Output of a DFT surrogate for possibly hypothetical materials

- monoclinic ScNbO4(110) on a BaCaSn(100) [Pnma] substrate: ML-r²SCAN+rVV10 (remark: this method failed a lab check) work of separation 1.08 J/m²